Estimates, from a fitted model

For each compound: ML-estimated lattice constant c [Angstrom]; ML-estimated Vickers hardness [GPa]; ML-estimated characteristic Debye temperature [K]; ML-estimated thermal conductivity [W/(m K)]
Dy0.88Lu0.075Er0.02Gd0.025VO4 (I4_1/amd, no. 141), 6.35, 6.6, 412, 6.9
EuTiV11 (I4/mmm), 6.62, 4.34, 335, 9
Rb3Ag3W2O6F6 (R-3, no. 148), 15.73, 1.97, 181, 0.63
Ta0.954Nb3.816Te4 (I4/m), 3.486, 3.59, 235, 3.2
SrOs0.15Fe1.85As2Sn0.015 (I4/mmm, no. 139), 13.47, 3.58, 260, 2.3
LiMnSb (P4/nmm, no. 129), 6.59, 2.42, 254, 4.8
Zn2MnNiS4 (P4/nmm), 9.53, 2.72, 301, 2.9
Li0.6Au0.4Co6P4 (P-6m2, no. 187), 4.443, 9.5, 458, 6.3
ZnHg(SeZrN)4 (I-4, no. 82), 8.72, 5.4, 297, 2.3
Cs2SnF6 (P-3m1, no. 164), 5.15, 1.00, 179, 1.7
Ge2SeH6 (P4_32_12, no. 96), 7.34, 1.42, 198, 3.2
Sm0.96Gd0.04NiS (P-62m, no. 189), 7.71, 5.1, 306, 5.3
CuGeTeF (P4/nmm), 11.00, 2.34, 191, 7.1
As2S9N6 (I4_1/a, no. 88), 6.93, 0.85, 196, 2.8
ScCo(LaO3)2 (R-3, no. 148), 13.14, 10.0, 472, 3.3
GeFeBi0.97Nd0.03PbO6 (P4mm, no. 99), 7.74, 4.16, 294, 1.8
SmCd2Sb2 (P-3m1, no. 164), 7.00, 2.09, 197, 1.9
YbBaCuCoO5 (P4mm, no. 99), 7.93, 7.2, 353, 3.6
NdCu9Au2 (P63/mmc), 8.96, 5.4, 271, 51
Li3NdRh2 (P-3m1, no. 164), 5.09, 2.08, 247, 32
CeCAg (P-62m, no. 189), 4.950, 4.63, 244, 3.4
NiBRu (I4/mcm, no. 140), 4.896, 11.1, 487, 19
MgMnBi2 (P4/nmm, no. 129), 10.35, 1.15, 169, 12
CuZnMo3O8 (P6_3mc, no. 186), 10.40, 8.8, 460, 3.8
Rh8Fe (I4/mmm), 4.663, 1.80, 445, 65
Na5TlO4 (P4_2/nmc, no. 137), 6.63, 2.19, 336, 3.4
MgGeSe3 (R-3), 22.72, 2.39, 238, 1.8
Ca2VPrW2O12 (I4_1/a, no. 88), 13.09, 5.3, 355, 2.3
Ba3ZnCoO6 (R-3c, no. 167), 12.25, 7.0, 313, 1.3
TiAlAgS4 (P-3m1, no. 164), 7.70, 2.53, 289, 0.8
SmAuB (P63mc), 6.97, 6.6, 269, 12
Ga0.1B0.9N (P6_3/mmc, no. 194), 8.66, 25.0, 767, 74